Surrogate-model predictions

Formula; System; Functional; Binding energy (positive if they attract) (between neutral defects) [eV]
4H-silicon carbide; pair made of H in an interstitial position and Ge replacing Si; ML-HSE06; 0.01